Estimates, from a fitted model

For each compound: ML-estimated dielectric constant ε_∞; ML-estimated Young modulus [GPa]; ML-estimated mean atomic volume [Å³]
HoGe2F11, 2.0 48.8 13.94
MnFeP2Se8, 8.0 36.9 24.5
MgSiP1.92Sb0.08, 7.8 90 21.0
CaFe4.6Zn0.4O7, 5.7 151 10.68
Ga2SmSb2As, 16 85 24.8
VK3Se4, 4.5 17.2 31.2
HgK3CsCl6, 2.6 17.3 31.0
Ge2Sc2Te4Se, 17 55 26.9